Estimates for ideal, clean interfaces

When Pnma HfSi(210) on I4/mmm Na2HgO2(001) is calculated with surrogate r2SCAN+rVV10 (remark: this method failed a lab check: work of separation), the work of separation is 0.88 J/m².
When C2/m Hf2Te(100) on P41212 TeO2(100) is calculated with surrogate r2SCAN+rVV10 (remark: this method failed a lab check: work of separation), the work of separation is 2.68 J/m².